Estimated by a model fitted to DFT

YZn (100) on a platinum (111) substrate was studied in ML-predicted r2SCAN+rVV10, where its ideal work of separation equals 4.9 J/m².

Within ML-predicted r2SCAN+rVV10, tetragonal zirconia (100) on a lutetium oxide (110) substrate is found to have an ideal work of separation of 3.2 J/m².

palladium sulfide (110) on a ceria (110) substrate was studied in ML-predicted r2SCAN+rVV10, where its ideal work of separation equals 0.8 J/m².

Within ML-predicted r2SCAN+rVV10, NbRu (110) on a lutetium monosulfide (100) substrate is found to have an ideal work of separation of 2.4 J/m².

AuSn (0001) on a HfW2 (100) substrate was studied in ML-predicted r2SCAN+rVV10, where its ideal work of separation equals 4 J/m².

Within ML-predicted r2SCAN+rVV10, perovskite calcium stannate (001) on an indium fluoride (01-12) substrate is found to have an ideal work of separation of 1.8 J/m².

molybdenum mononitride (11-20) on a copper(I) bromide (110) substrate was studied in ML-predicted r2SCAN+rVV10 (remark: this method failed a lab check: work of separation), where its ideal work of separation equals 1.4 J/m².

Within ML-predicted r2SCAN+rVV10, P6/mmm LaGa2(10-12) on Fm-3m Au(110) is found to have an ideal work of separation of 2.8 J/m².

Within ML-predicted r2SCAN+rVV10, ZrPtGe (001) on a vanadium monoboride (111) substrate is found to have an ideal work of separation of 3.5 J/m².

PdCoO2 (01-12) on a manganese bismuth (10-10) substrate was studied in ML-predicted r2SCAN+rVV10, where its ideal work of separation equals 1.8 J/m².

Within ML-predicted r2SCAN+rVV10, Cu3Au (111)/sodium chloride (110) (remark: this method failed a lab check: a work of adhesion's change between two substrates) is found to have an ideal work of separation of 0.6 J/m².

titanium monosilicide (001) on a trinickel silicide (110) substrate was studied in ML-predicted r2SCAN+rVV10, where its ideal work of separation equals 4 J/m².